Sc2Be4Cu7O17 (scandium beryllium copper oxide) in #55, (111) slab by ML-r²SCAN -> ionization potential 6.17 eV